Surrogate-model predictions

compound  theory  remark  interface separation energy [J/m2]
TaC(100) [Fm-3m]/NdMg2(100) [Fd-3m] interface  ML-r2SCAN+rVV10  -  2.08
CoSi(100) [P2_13]/IrO2(110) [P4_2/mnm] interface  ML-r2SCAN+rVV10  -  2.74
Y3TaO7(100) [C222_1]/ZrO2(100) [P4_2/nmc] interface  ML-r2SCAN+rVV10  -  2.25
Fm-3m NaCl(100) on R-3m Ba2PCl(01-12)  ML-r2SCAN+rVV10  -  0.33
Au(111) [Fm-3m]/SiSe2(110) [Ibam] interface  ML-r2SCAN+rVV10  this method failed a lab check: work of separation  0.36
IrGe4(10-10) [P3_121]/TiRe(100) [Pm-3m] interface  ML-r2SCAN+rVV10  -  4.16
Co(0001) [P6_3/mmc]/PdTe(10-10) [P6_3/mmc] interface  ML-r2SCAN+rVV10  -  1.92
PrCd(111) [Pm-3m]/LaMg3(111) [Fm-3m] interface  ML-r2SCAN+rVV10  -  2.21
W(111) [Im-3m]/Nb3B2(100) [P4/mbm] interface  ML-r2SCAN+rVV10  -  5.65
I4/mcm Co2B(101) on P43212 Cu2S(101)  ML-r2SCAN+rVV10  this method failed a lab check: work of separation  2.52
LaZn5(0001) [P6/mmm]/Au(111) [Fm-3m] interface  ML-r2SCAN+rVV10  -  2.81
P-3m1 Ta2C(01-11) on I4/mmm WSi2(101)  ML-r2SCAN+rVV10  -  3.66
PaIr3(100) [Pm-3m]/ThTe(110) [Pm-3m] interface  ML-r2SCAN+rVV10  -  3.75
Zr2Si(001) [I4/mcm]/PbTe(100) [Fm-3m] interface  ML-r2SCAN+rVV10  this method failed a lab check: work of separation  2.3
Ge2Sb2Te5(0001) [P-3m1]/Cd2GeAs4(100) [Pnma] interface  ML-r2SCAN+rVV10  -  0.4
Fm-3m TbAs(100) on Cmcm CaAg(010)  ML-r2SCAN+rVV10  -  1.27
Sb2TeSe2(0001) [R3m]/Te2O5(001) [P2_1] interface  ML-r2SCAN+rVV10  -  0.26
BaSrTi2O6(110) [I4mm] [perovskite (100)]/Cu3TaS4(100) [P-43m] interface  ML-r2SCAN+rVV10  -  1.07
NiSb(10-11) [P6_3/mmc]/TiN(100) [Fm-3m] interface  ML-r2SCAN+rVV10  -  1.96
Cu2ZnSnSe4(100) [I-4]/BiOI(001) [P4/nmm] interface  ML-r2SCAN+rVV10  -  0.2
Li(100) [Im-3m]/TiTe2(0001) [P-3m1] interface  ML-r2SCAN+rVV10  -  1.56
CaCrO4(100) [I4_1/amd]/LaSeF(0001) [P6_3/mmc] interface  ML-r2SCAN+rVV10  -  0.58
SrZrO3(100) [Pm-3m]/SnF4(001) [I4/mmm] interface  ML-r2SCAN+rVV10  -  0.63
R-3m CuCrO2(01-12) on Fm-3m NaCl(100)  ML-r2SCAN+rVV10  -  0.43
Pt3Si(11-1) [C2/m]/Ti5Te4(100) [I4/m] interface  ML-r2SCAN+rVV10  -  1.84
Pm-3m CoAl(110) on Pm-3m LaZn(100)  ML-r2SCAN+rVV10  -  2.86
Cmcm ZrSi2(010) on Pm-3m TmAu(110)  ML-r2SCAN+rVV10  -  2.93
SrNbO3(101) [Pnma]/Ta4AlC3(0001) [P6_3/mmc] interface  ML-r2SCAN+rVV10  -  2.7
Pm-3m Ni3Ge(100) on R-3c Al2O3(01-12)  ML-r2SCAN+rVV10  this method failed a lab check: work of separation  1.96
Fe(110) [Im-3m]/BaNbO3(100) [Pm-3m] interface  ML-r2SCAN+rVV10  -  2.63
Pm-3m HoHg(110) on Pnma GdAlO3(001)  ML-r2SCAN+rVV10  this method failed a lab check: work of separation  2.05
W(110) [Im-3m]/Ni2Si(101) [Pnma] interface  ML-r2SCAN+rVV10  -  4.85